Surrogate-model predictions

ML-estimated HSE06 run on 4H-SiC, Cl on Si's site next to interstitial F finished: binding energy of the -2 complex = 0.76 eV